Every entry in this file is a machine-learned estimate of what the listed functional would return, not a calculated or measured result. Some random noise has been added.

Estimated r2SCAN minimum segregation energy (interface minus semiconductor interior, at the most favourable site) for the Al_i defect at the interface that Si(001) forms with W (remark: an idealized interface): about -2.5 eV.
With exchange and correlation described by estimated r2SCAN, the interface segregation energy for an extra Ta atom between lattice sites placed at the BaSi6-on-Si(001) interface (remark: an idealized interface) is about -1.2 eV.
For the Ti interstitial at the buried interface of Pb (fcc)-covered Si(111) (remark: an idealized interface), the minimum segregation energy (interface minus semiconductor interior, at the most favourable site) at the estimated r2SCAN level of theory is -1.18 eV.
For a single Ti interstitial at the TaRu/Si(111) interface (remark: an idealized interface), the estimated r2SCAN interface segregation energy (lowest-energy interface site minus semiconductor bulk site) is about -2.4 eV.
In the case of the Au_i defect at the interface between ScNiSi and Si(111) (remark: an idealized interface), the segregation energy per dopant atom from estimated r2SCAN is -0.76 eV.
Here the interfacial segregation energy for interstitial Cu at the junction of Ti3Rh5 and Si(111) (remark: an idealized interface) is given by estimated r2SCAN as -1.0 eV.
Within the estimated r2SCAN approximation, the segregation energy per dopant atom for substitutional As on the Si site at the buried interface of Li-covered SiGe(110) (remark: an idealized interface) takes the value -1.5 eV.
The estimated r2SCAN value of the bulk-to-interface transfer energy (dopant energy at the best interface site minus that in the semiconductor) for an interface between Ti3Pt5 (relaxed from COD 1522192) and Si(111) containing the C interstitial (remark: an idealized interface) is about -2.13 eV.
What does estimated r2SCAN give for the interfacial segregation energy (energy at the preferred interface site, taking the semiconductor interior as zero) of TaN (rock salt) on Si(111) with an extra Pt atom between lattice sites at the interface (remark: an idealized interface)? -0.91 eV.
What does estimated r2SCAN give for the interface segregation energy of Mg at a site normally held by Ge at the plane of contact between PtGe2 (CaCl2 type) and Ge(111) (remark: an idealized interface)? -2.2 eV.
